Output of a DFT surrogate for real and hypothetical materials

ML-DFT (r2SCAN) run on sodium phosphide Na₂P [P6̄2m] finished: vibrational Helmholtz energy A_vib at 100 K = 27.6 meV per atom
ML-r2SCAN+U run on NiInCrF6 [P312] finished: vibrational Helmholtz energy A_vib at 100 K = 45.7 meV per atom
ML-DFT (r2SCAN) run on Ce(SO₄)(OH)₂ [Pnma] finished: vibrational Helmholtz energy A_vib at 100 K = 125.6 meV per atom
ML-r2SCAN+U run on VGa3Cu4W3O16 [Cm] finished: vibrational Helmholtz energy A_vib at 100 K = 65.0 meV per atom
ML-DFT (r2SCAN) run on lithium manganese nitride Li₂MnN₂ [C2/m] finished: vibrational Helmholtz energy A_vib at 100 K = 79.5 meV per atom
ML-DFT (r2SCAN) run on Cs2LiYb(BO3)2 [Pbcm] finished: vibrational Helmholtz energy A_vib at 100 K = 77.5 meV per atom
ML-r2SCAN+rVV10 run on radium beryllium selenide RaBe₄Se₅ [C2/m] finished: vibrational Helmholtz energy A_vib at 100 K = 43.3 meV per atom
ML-r2SCAN+U run on FeSiP3O11 [R-3c] finished: vibrational Helmholtz energy A_vib at 100 K = 100.2 meV per atom